# ML estimates for known or invented materials (not calculations)

Calculations on a neutral vacancy on the O sublattice in monoclinic Ca2OBr2 (space group P2_1/c, No. 14) (oxygen-rich environment) with ML-DFT (r2SCAN) yield a formation enthalpy of 6.17 eV. Calculations on the RuB2/ZnSe(110) metal-semiconductor junction with ML-DFT (r2SCAN) yield an interfacial energy γ of 1.74 J m-2. With ML-RPBE, we obtain for a tetragonal LaOs4(110) slab (space group I4/mmm, No. 139) a S adsorption energy (RPBE) of -2.64 eV. Calculations on a Li dopant on a Ca site in anti-K2NiF4-type Bi2Ca4O (in the growth environment that most promotes this defect) with ML-r2SCAN+rVV10 with HSE06 band edges (remark: further charges may be stable) yield a formation energy for EF in the middle of the band gap of -0.07 eV. With ML-r2SCAN+rVV10, we obtain for orthorhombic MgSi2Ag6Hg2GeTe12 (space group Pma2, No. 28) a directionally averaged lattice thermal conductivity κl at 300 K for a monoisotopic composition (Peierls–Boltzmann equation, r2SCAN) of 0.36 W/m-K. Calculations on orthorhombic BiZnCs (space group Cmcm, No. 63) with ML-HSEsol (remark: without LO-TO splitting) yield an ω_max(Γ) of 218 cm-1. With ML-DFT (r2SCAN), we obtain for Na2MoO2F4 (space group P21/c) (remark: without LO-TO splitting) an ω_max(Γ) of 1011 cm-1. With ML-hybrid DFT (HSE06), we obtain for Ca8P5H (space group I-4) an estimated Eg of 2.21 eV. With ML-HSE06+SOC, we obtain for AlGaAs (12.5% Al)/In0.0625Al0.6875Ga0.25As, strained to GaAs (001) (remark: this method failed a lab check) a barrier height for electrons going from Al0.125Ga0.875As to In0.0625Al0.6875Ga0.25As of 0.17 eV. Calculations on cubic Pt2Mn2O7 (space group Fd-3m, No. 227) with ML-r2SCAN+U yield an intraband plasma frequency of 1.60 eV. With ML-r2SCAN+rVV10, we obtain for amorphous B48C30H22 at 2.203 g/cm³ (remark: a learned potential made the glass) an elastic modulus (E) of 257 GPa. With ML-DFT (r2SCAN), we obtain for the W–Y exchange defect in trigonal W3Y6Se14 (space group P3, No. 143) (charge: 0) a defect formation energy E_form of a closely spaced antisite pair of 2.64 eV. Calculations on the Te–Al exchange defect in monoclinic Al3BiTe6 (space group P2_1/c, No. 14) (charge: 0) with ML-r2SCAN+rVV10 yield a defect formation energy E_form of a closely spaced antisite pair of 2.68 eV. With ML-r2SCAN+rVV10, we obtain for TiSi2(001) [Fddd] covered by LaAsTe(100) [Pnma] (remark: this method failed a lab check) an ideal work of separation of 1.18 J m-2. With ML-r2SCAN+rVV10, we obtain for Y3TaO7(100) [C222_1] covered by TiSe2(0001) [P-3m1] (remark: this method failed a lab check) an ideal work of separation of 0.46 J m-2. Calculations on cubic Hf4PtS8 (space group F-43m, No. 216) with ML-DFT (r2SCAN) yield an intraband plasma frequency of 1.03 eV. With ML-DD-RSH-CAM with spin-orbit coupling, we obtain for monoclinic GaIn2As3 (space group Cc, No. 9) an estimated Eg of 0.62 eV. Calculations on the (001) surface of Si15Te4AuSe8S4 (space group Cm) with ML-DFT (r2SCAN) yield a surface energy σ of 0.06 J m-2. With ML-DFT (r2SCAN), we obtain for the VNi2Ga/O-terminated diamond(111) metal-semiconductor junction an interfacial energy γ of -4.39 J m-2. Calculations on SiO2/HfO2 (amorphous, oxide dipole layer with Lu/Gd = 50/50) with ML-DFT (r2SCAN) (remark: a learned potential made the glass; this method failed a lab check; the HfO2 is largely crystalline) yield a shift in threshold voltage of -0.344 V. With ML-hybrid DFT (HSE06), we obtain for orthorhombic SrSb2Te4 (space group Pnma, No. 62) an estimated Eg of 0.83 eV. Calculations on tetragonal Sc6AlSnPPd (space group P4/mmm, No. 123) with ML-DFT (r2SCAN) yield a modulus of elasticity in shear of 43.2 GPa. With ML-HSE06+SOC, we obtain for SiSn (93.75% Sn)/SiGe (25% Ge), strained to Ge (001) (remark: this method failed a lab check) a barrier height for electrons going from Si0.0625Sn0.9375 to Si0.75Ge0.25 of -0.52 eV. With ML-r2SCAN with HSE06 band edges, we obtain for a Ti self-interstitial in triclinic TiMg3P2S4N4 (space group P-1, No. 2) (in the growth environment that most promotes this defect) (remark: further charges may be stable) a formation energy for EF in the middle of the band gap of 2.25 eV. Calculations on an orthorhombic SnMgCa3Te5(010) slab (space group Imm2, No. 44) with ML-DFT (r2SCAN) yield a surface energy σ of 0.31 J m-2. With ML-r2SCAN+rVV10, we obtain for monolayer PbI2 on Nb(110) an unrelaxed work of separation W_sep of 2.29 J m-2. Calculations on monoclinic NiCu3As4 (space group Pm, No. 6) with ML-DFT (r2SCAN) yield an enthalpy of formation of -0.05 eV atom⁻¹. Calculations on amorphous As86Sc14 oxynitride with 11% N with an ML model of a learned potential yield a ρ of 3.79 g cm⁻³. Calculations on amorphous Si73Mg21P6 oxide with ML-r2SCAN+rVV10 (remark: a learned potential made the glass) yield an energy of formation from the elements of -2.92 eV atom⁻¹. Calculations on interstitial Sr in SrB4O7 (space group Pmn21) with ML-hybrid DFT (HSE06) (remark: further charges may be stable) yield an ε(+1/0) − Ev of 6.26 eV. Calculations on Sr2CuGa (space group P21/m) with ML-DFT (r2SCAN) yield an enthalpy of formation of -0.25 eV atom⁻¹. With ML-r2SCAN+rVV10, we obtain for Cs6HgGe17Bi2Sb2 (space group P2/c) (at 300 K) a monoisotopic lattice thermal conductivity of 0.56 W/m-K.